ML estimates.

We ran ML-HSE on the (1 1 0) facet of Cd2SiS4 (space group P21/c) (from the bulk band edges) and found that its ionisation energy is 7.05 eV.
When a substitutional platinum impurity at the beryllium site in beryllia (space group P63mc) is calculated with ML-DD-RSH-CAM (remark: further charges may be stable), the (0/1-) charge transition level above the VBM is 7.92 eV.
We ran ML-r²SCAN on the (01-11) surface of BaHg7Mg4O12 (space group P3m1) and found that its surface formation energy is 0.49 J/m².
We ran ML-r²SCAN+rVV10 on Ga2SiTe5 (space group Pnnm) and found that its electron band mass is 0.44 m_0.
When the (10-12) facet of CaPtP (space group P63/mmc) is calculated with ML-r²SCAN, the r²SCAN adsorption energy of O is -0.69 eV.
We ran ML-HSE06+SOC on Al0.25Ga0.75Sb/InAs on GaSb(001) (remark: this method failed a lab check) and found that its conduction-band edge of the second layer above that of the first layer is -1.10 eV.
When potassium vacancy (Va_K) diffusion in KAgSeO4 (space group P31c) (ion charge: 2, path: the easiest) is calculated with ML-r²SCAN on a learned potential's paths, the migration barrier is 0.54 eV.
When Bi(SO3)Br (space group P212121) is calculated with ML-r²SCAN, the elastic shear modulus is 13.9 GPa.
When AlSiAsSb glass (atomic ratio Al:Si:As:Sb = 27:24:27:22) is calculated with ML-r²SCAN+rVV10 (remark: a learned potential made the glass), the formation energy per atom (E_form) is -0.19 eV atom⁻¹.
We ran ML-r²SCAN with HSE06's shift on amorphous Si53Hf25Y22 oxide (remark: a learned potential made the glass; this method failed a lab check) and found that its estimated band gap energy by the Tauc method is 6.16 eV.
We ran ML-r²SCAN+rVV10 on Na(110) bonded to ZnO(10−10) (wurtzite structure) (remark: this method failed a lab check) and found that its W_sep is 1.04 J/m².
When 6H-SiC(0001) with a V3Rh overlayer is calculated with ML-r²SCAN with HSE06 band edges (remark: this method failed a lab check), the Schottky barrier to the conduction band is 0.85 eV.
We ran ML-r²SCAN+D3 on GeSbS glass (atomic ratio Ge:Sb:S = 19:27:54) (remark: a learned potential made the glass) and found that its formation energy per atom (ΔE_f) is -0.18 eV atom⁻¹.
When the monolayer MoTe2/Au(111) interface is calculated with ML-r²SCAN+rVV10, the rigid work of separation is 0.77 J/m².
We ran ML-r²SCAN+rVV10 with HSE06 band edges on Ge(111) (Fd-3m) on a Ba2ZrO4(110) (I4/mmm) substrate, fit 2 and found that its valence-band edge of the film above that of the substrate is 3.30 eV.
When Gd4Mg2PdPtO12 (space group P21/c) is calculated with ML-r²SCAN (remark: without LO-TO splitting), the maximum zone-center phonon frequency (no LO-TO splitting) is 655 cm^-1.